Estimated by a model fitted to DFT

Compound & Case & Method & Pairing energy (positive means attraction) for (Mg_Si-S_N)^{•} from Mg_Si^{×} + S_N^{•} [eV] \\
\hline
sinoite (Si2N2O) & S–Mg defect pair (S_N–Mg_Si) & ML-estimated HSE & 1.44 \\